{"formula": "ordered Ge0.5Si0.5S2", "sg": "#82", "case": "F_S defect", "xc": "an ML model of the study of a defect (r2SCAN, against HSE06's band edges)", "remark": "further charges may be stable", "defect formation energy for a midgap Fermi level, minimized over the allowed atomic chemical potentials [eV]": 1.3}
{"formula": "YCuTeS", "sg": "#14", "case": "Zr_Y defect, in the growth limit that most favours this defect", "xc": "ML-r2SCAN with HSE06 band edges", "remark": "further charges may be stable", "formation energy with the Fermi level at midgap [eV]": 0.9}
{"formula": "MgAl2GeN4", "sg": "#121", "case": "Se_i defect", "xc": "an ML model of the study of a defect (r2SCAN, against HSE06's band edges)", "remark": "further charges may be stable", "defect formation energy for a midgap Fermi level, minimized over the allowed atomic chemical potentials [eV]": 8.0}
{"formula": "Cu3POSe3", "sg": "#8", "case": "V_Se defect, in the growth limit that most favours this defect", "xc": "ML-r2SCAN with HSE06 band edges", "remark": "further charges may be stable", "formation energy with the Fermi level at midgap [eV]": 1.4}